Compound  Symmetry  Theory  Mean phonon frequency [cm-1]
CsZn2Ga4Ag3Te2S8  P-1  ML-r2SCAN+rVV10  173
Ba12SiNi4B2O21  I-4m2  ML-DFT (r2SCAN)  311
PdInBi  F-43m  ML-DFT (r2SCAN)  93
Au2Rh5GaB2  P4/mbm  ML-DFT (r2SCAN)  208
YAl3(BO3)4  R32  ML-r2SCAN+rVV10  592
Li2PdZn  F-43m  ML-DFT (r2SCAN)  222
BaFeCo2F8  P-1  ML-r2SCAN+U  239
Sr4Sn5Si4O22  C2/m  ML-DFT (r2SCAN)  414
monoclinic cesium hydrogen sulfate  -  ML-DFT (r2SCAN)  625
CoRhO3  R-3c  ML-r2SCAN+U  397
YLa2Sn2  P4/nmm  ML-DFT (r2SCAN)  100
Ba2MgPt2  Immm  ML-DFT (r2SCAN)  100